Estimates for ideal, clean interfaces

* Na (100) [Im-3m]/WB (001) [I4$_1$/amd] interface: ML-estimated r²SCAN+rVV10 work of separation 1.4 J m-2
* NdSe$_2$ (100) [P2$_1$/c]/SrZrO$_3$ (100) [Pm-3m] interface: ML-estimated r²SCAN+rVV10 work of separation 1.1 J m-2
* Fm-3m NbC(100) on Pm-3m CuAu3(100): ML-estimated r²SCAN+rVV10 work of separation 2.3 J m-2
* Mo$_3$Ga (111) [Pm-3n]/Hf$_2$S (10-10) [P6$_3$/mmc] interface: ML-estimated r²SCAN+rVV10 work of separation 3.1 J m-2